Estimates, from a fitted model

For each compound: ML-estimated modulus of elasticity [GPa]; ML-estimated compression modulus [GPa]; ML-estimated highest zone-center phonon frequency [meV]
Zn2B4Mo, 290, 187, 106
Ti0.11V0.89C, 460, 276, 91.3
AuC6N5F4 [P-1], 13, 10.2, 304
Hf4AlN3, 300, 219, 68.6
Hf0.3Sn2.7I2, 33, 23.6, 20.2
Gd2Mg0.122Al2.928Ge3, 110, 81, 41.5
Sn0.7Si0.3, 73, 57, 43.3
Nb6CuGe4Rh, 240, 187, 37.5